Estimates from a network trained on simulations for known or invented materials:

ML-DFT-r2SCAN gives the (101̄) facet of monoclinic SnInCa₂ (P2₁/m) a surface energy of 0.6 J/m2.
ML-HSE06 + spin-orbit coupling predicts that the Si/GaAsP (62.5% P) heterojunction, pseudomorphic on GaAs(001) (remark: this method failed a lab check) has an electron barrier from the first layer into the second of 0.8 eV.
an ML model of a dielectric-dependent hybrid + spin-orbit coupling predicts that the β-Al₀.₂₅In₀.₂₅Ga₁.₅O₃/β-(Al₀.₂₅Ga₀.₇₅)₂O₃ heterojunction, pseudomorphic on β-In₀.₅Ga₁.₅O₃(001) (remark: this method failed a lab check) has an electron barrier from the first layer into the second of 0.3 eV.
ML-HSE06 + spin-orbit coupling predicts that the InGaN (6.25% In)/AlGaN (87.5% Al) heterojunction, pseudomorphic on GaN(0001) (remark: this method failed a lab check) has a hole barrier from the first layer into the second of 0.6 eV.
ML-DFT-r2SCAN predicts that melt-quenched amorphous Ta–Si–O (23.3 at.% Ta, 6.2 at.% Si and 70.5 at.% O) (remark: a learned potential made the glass) has a static dielectric constant of 14.
ML-r2SCAN+rVV10 predicts that the (131) facet of monoclinic LuY₂EuO₄F₄ (C2/m) has an ionization energy of 6.0 eV.
ML-r2SCAN+rVV10 with HSE06 band edges gives Cmce P(010) on Cmc21 Si2N2O(110) a valence offset (film less substrate) of 2.4 eV.
an ML model of a learned potential predicts that melt-quenched amorphous Si–La–Ta–O (25.3 at.% Si, 5.4 at.% La, 3 at.% Ta and 66.3 at.% O) has a density of 3.3 g/cm³.
ML-r2SCAN with HSE06 band edges predicts that N replacing O in orthorhombic ScY₃O₆ (Cmc2₁) (remark: further charges may be stable) has a transition level above valence band (+1/0) of 1.6 eV.
ML-DFT-r2SCAN predicts that a neutral O vacancy in Ga2IrO6 (P321) (O-rich) has a defect formation energy of 2.6 eV.
ML-r2SCAN+rVV10 predicts that a rutile RuO₂(110)/tetragonal CuGaS₂(110) stack (remark: this method failed a lab check) has a work of separation of 1.1 J/m².
ML-DFT-r2SCAN gives Sr4Ca3Si2O9 (P-3m1) an electronic permittivity by r2SCAN of 3.9.